| crystal | space group | theory | predicted bandgap energy [eV] |
|---|---|---|---|
| YZrBiP | P-6m2, hexagonal | ML-r2SCAN | 0.00 |
| BaAg2Ca | P4mm, tetragonal | ML-r2SCAN | 0.00 |